Learned estimates of DFT results for materials that may not exist:

F$_{6}$GaLi$_{3}$ (space group Pna2$_{1}$, No. 33), V$_\text{F}$ defect, Δμ at the growth limit of lowest defect ΔH$_{f}$ by ML-r2SCAN with HSE06 band edges (remark: further charges may be stable) -> formation energy for E$_{F}$ in the middle of the band gap 0.12 eV
AsLiO$_{3}$ (space group R3c, No. 161), F$_\text{O}$ defect, Δμ at the growth limit of lowest defect ΔH$_{f}$ by ML-r2SCAN with HSE06 band edges (remark: further charges may be stable) -> formation energy for E$_{F}$ in the middle of the band gap -0.02 eV